ML-r2SCAN gives a-As<sub>28</sub>Ga<sub>23</sub>Se<sub>38</sub>Te<sub>11</sub> (remark: a learned potential made the glass) a static relative permittivity of 14. ML-r2SCAN gives a-Sn<sub>0.5</sub>In<sub>0.31</sub>Al<sub>0.19</sub>O<sub>1.75</sub> (remark: a learned potential made the glass) a static relative permittivity of 14. ML-r2SCAN predicts that a-Hf<sub>0.44</sub>Mg<sub>0.34</sub>Zr<sub>0.22</sub>O<sub>1.66</sub> (remark: a learned potential made the glass) has a static relative permittivity of 18. ML-r2SCAN predicts that amorphous Ge41Si4Se55 (remark: a learned potential made the glass) has a static relative permittivity of 17.